Estimated by a model fitted to DFT

At the surrogate r2SCAN level, Cr_i diffusion in zinc(II) selenide (ZnSe) (q=0) shows a migration barrier of 0.74 eV.